All results below come from a machine-learned surrogate that estimates what the named method would give; none is a calculation or measurement. Some random noise has been added.

For interstitial H at an interface site in the Pt2Si (ThH2 type)/SiGe(001) stack (remark: an idealized interface), we find the ML-r2SCAN energy of segregation (dopant at the optimal interface site minus dopant in the semiconductor) to be -0.8 eV.
For a system consisting of Br occupying one O site immediately neighbouring an interstitial Sc atom in rock-salt MgO, the ML-HSE06 pairing energy (isolated neutral defects minus neutral pair, positive if bound) is 0.0 eV.
The value we adopt for the ML-HSE06 binding energy (drop in energy from two distant neutral defects to one neutral pair) of Sb on a host lattice site and a single O interstitial side by side in germanium is about 0.4 eV.
In this work, the relaxed work of adhesion for the CuAu(101)/C49-type TiSi2(010) interface with 2.4 atoms/nm² of S (remark: this method has passed no lab check, and failed one on pairs that react) at the ML-r2SCAN+rVV10 level is about 1.7 J/m2.
Modelling an interface between Ru2Si and SiGe(110) containing a substitutional Bi atom (remark: an idealized interface) with ML-r2SCAN, one finds that the segregation energy per atom (most stable interface position minus a position inside the semiconductor) is about -1.8 eV.
Applied to the Au(111)-on-MoN-ended δ-MoN-type MoN(11-20) interface carrying O at a coverage of 0.56 ML (remark: not checked against measurements), ML-r2SCAN gives the separation energy per unit area (after relaxation, impurity kept on the side that minimizes the energy) as 0.23 J/m2.
Based on ML-r2SCAN, the segregation energy (minimum dopant energy over interface sites minus its energy within the semiconductor) for Au at an interstitial site at the interface of YPt2 on Si(001) (remark: an idealized interface) is estimated at -2.5 eV.
For an interface between amorphous Al2Ti2O7 and Si(001) containing a single Sn atom replacing Si (remark: an idealized interface; a learned potential made the glass), we find the ML-r2SCAN interfacial dopant segregation energy to be -0.4 eV.
Within ML-r2SCAN, the energy of segregation (dopant at the optimal interface site minus dopant in the semiconductor) for C on a host lattice site placed at the RuO2-on-SiGe(110) interface (remark: an idealized interface) comes to -0.8 eV.
Density functional theory with ML-HSE06 puts the interstitial detachment energy (cost of moving the added interstitial far from the cluster, all species neutral) for a monovacancy with three Ga substituted in its first shell in Ge (Fd-3m) after capturing the Ru interstitial at about 3.0 eV.
For the association energy (energy released on pairing, with all species neutral) for Ta on the Si sublattice adjacent to interstitial Mn in SiGe, the ML-HSE06 value is 1.66 eV.
Next is the W(110)-on-Pd2Si(11-21) (Fe2P structure) interface carrying H at 10.4 atoms per nm² (remark: not checked against measurements), where ML-r2SCAN puts the relaxed separation work (lower of the values for leaving the impurity on the film or on the substrate) at 1.6 J/m2.
For one Be atom in place of a host Si atom directly beside the Fe-on-Si substitution in Si (Fd-3m) (remark: all defects neutral), the pairwise binding energy expected from ML-HSE06 is 0.2 eV.
